Q: What does ML-r2SCAN with HSE06 band edges give for a Hf_i center in SnHf3O8 (space group C222, #21) (in the growth that favours it most) (remark: further charges may be stable)?
A: The E_form (E_F at midgap) is 2.20 eV.